# Output of a DFT surrogate for materials that may not exist

1. Ti<sub>4</sub>C<sub>2</sub>BiSe (#187): ML-r²SCAN mean interband ε2 from 800 to 2500 nm 36.9
2. CrVTa<sub>2</sub> (#123): ML-r²SCAN mean interband ε2 from 800 to 2500 nm 37.2
3. Sc<sub>2</sub>Nb<sub>2</sub>ZnGe<sub>4</sub>Rh<sub>6</sub> (#8): ML-r²SCAN mean interband ε2 from 800 to 2500 nm 25.9
4. In10CuSn4 (I4/m): ML-r²SCAN mean interband ε2 from 800 to 2500 nm 72.2
5. Os<sub>4</sub>PtNb (#216): ML-r²SCAN mean interband ε2 from 800 to 2500 nm 71.3
6. ZrRh6Ge6 (P6/mmm): ML-r²SCAN mean interband ε2 from 800 to 2500 nm 25.9
7. SrNiRhP2 (I-4m2): ML-r²SCAN mean interband ε2 from 800 to 2500 nm 24.3
8. Mn5Ge4 (I4/mmm): ML-r²SCAN mean interband ε2 from 800 to 2500 nm 39.3
9. Mg6Au5Pd (P2/m): ML-r²SCAN mean interband ε2 from 800 to 2500 nm 29.0
10. Hf<sub>3</sub>Sc<sub>2</sub>Ge<sub>20</sub>Bi<sub>5</sub> (#147): ML-r²SCAN mean interband ε2 from 800 to 2500 nm 43.3
11. Al<sub>5</sub>Mn (#160): ML-r²SCAN mean interband ε2 from 800 to 2500 nm 69.0
12. V<sub>3</sub>Hf<sub>2</sub>Si (#194): ML-r²SCAN mean interband ε2 from 800 to 2500 nm 48.1
13. Au3Zn2 (Fdd2): ML-r²SCAN mean interband ε2 from 800 to 2500 nm 44.5
14. Ga<sub>2</sub>Ag<sub>9</sub>Ba<sub>3</sub> (#71): ML-r²SCAN mean interband ε2 from 800 to 2500 nm 40.1
15. Rh<sub>2</sub>CrSe<sub>3</sub> (#164): ML-r²SCAN mean interband ε2 from 800 to 2500 nm 26.8
16. RhW<sub>6</sub>Sb (#200): ML-r²SCAN mean interband ε2 from 800 to 2500 nm 53.9
17. Y<sub>5</sub>As<sub>4</sub>S (#87): ML-r²SCAN mean interband ε2 from 800 to 2500 nm 0.7
18. PtRu<sub>3</sub>Fe<sub>4</sub> (#47): ML-r²SCAN mean interband ε2 from 800 to 2500 nm 47.6
19. Zn<sub>6</sub>Nb<sub>14</sub>TaMg (#119): ML-r²SCAN mean interband ε2 from 800 to 2500 nm 59.1
20. CrPuS3 (Pnma): ML-r²SCAN mean interband ε2 from 800 to 2500 nm 4.8
21. TiSeTe (#160): ML-r2SCAN+rVV10 mean interband ε2 from 800 to 2500 nm 17.8
22. Ir<sub>2</sub>RuCa<sub>4</sub> (#12): ML-r²SCAN mean interband ε2 from 800 to 2500 nm 15.6
23. In<sub>3</sub>Pd<sub>2</sub>Zr<sub>3</sub> (#189): ML-r²SCAN mean interband ε2 from 800 to 2500 nm 38.3
24. Au<sub>6</sub>Ag<sub>4</sub>Zr<sub>21</sub>Mg<sub>2</sub> (#186): ML-r²SCAN mean interband ε2 from 800 to 2500 nm 46.5
25. Sr<sub>2</sub>MnSi<sub>2</sub>Pt<sub>4</sub>Au (#115): ML-r²SCAN mean interband ε2 from 800 to 2500 nm 32.4
26. W2ZrTe4S2 (R3m): ML-r2SCAN+rVV10 mean interband ε2 from 800 to 2500 nm 2.5
27. Ga<sub>4</sub>Au<sub>3</sub>Mg<sub>2</sub> (#69): ML-r²SCAN mean interband ε2 from 800 to 2500 nm 59.7
28. GaInZn<sub>22</sub>Al<sub>2</sub> (#123): ML-r²SCAN mean interband ε2 from 800 to 2500 nm 80.3
29. CeCd6Ni10Sn4 (P6/mmm): ML-r²SCAN mean interband ε2 from 800 to 2500 nm 42.1
30. Bi<sub>4</sub>Ca<sub>5</sub>Ge (#123): ML-r²SCAN mean interband ε2 from 800 to 2500 nm 8.7
31. RhMn<sub>5</sub>Nb<sub>6</sub> (#71): ML-r²SCAN mean interband ε2 from 800 to 2500 nm 34.9
32. Y3Zn2Pt7 (R-3m): ML-r²SCAN mean interband ε2 from 800 to 2500 nm 46.0